compound, symmetry, system, functional, result
(11-20) hexagonal CaCu3Al2 surface, P6/mmm, -, ML-RPBE, nitrogen adsorption energy calculated with the RPBE functional -0.7 eV
(100) monoclinic Na2CeCdSe4 surface, P2/m, -, "ML-BEEF-vdW, on RPBE's structures", energy of adsorption Ead of nitrogen at the BEEF-vdW level 2.0 eV
ScMn2Ag6Ir, P4/mmm, (001) surface, ML-RPBE, adsorption energy of CH3 calculated with the RPBE functional 1.2 eV
(11-20) rhombohedral YZrNbB6 surface, R3m, -, ML-r²SCAN, r²SCAN adsorption energy of H2O -1.2 eV